Machine-learning estimates, not calculations

* ferroelectric orthorhombic HfO2, Na-Lu pair (Na(i)–Lu(Hf)): estimated DFT-HSE06 Eb for (Lu(Hf)-Na(i))^{×} formed from Lu(Hf)′ + Na(i)^{•} (energy released on pairing) 0.27 eV
* 4H-SiC in P63mc, S on C's site next to Ti on C's site: ML-predicted DFT-HSE06 Eb for (S(C)-Ti(C))^{×} formed from S(C)^{×} + Ti(C)^{×} (energy released on pairing) 0.51 eV